# Properties predicted by machine learning for known or invented materials

| formula | symmetry | case | method | result |
|---|---|---|---|---|
| SrZn2As2 | P-3m1 | at 300 K | ML-r2SCAN | median lifetime of the phonons responsible for heat conduction 14 ps |
| Sc9Zn3Pd8Rh7 | Amm2 | - | ML-r2SCAN | magnetization M 0.00 μ_B/atom |
| tetragonal Sr<sub>3</sub>Y<sub>2</sub>Zn<sub>4</sub>Ge<sub>8</sub>Rh<sub>5</sub> | P4/nmm | - | ML-r2SCAN | ε<sub>2</sub> at 3 eV excluding the intraband (Drude) term 11 |
| hexagonal Zr<sub>5</sub>Sn<sub>3</sub>V | P6<sub>3</sub>/mcm | - | ML-r2SCAN | resistivity–mean free path product (ρλ) 32 ×10⁻¹⁶ Ω m² |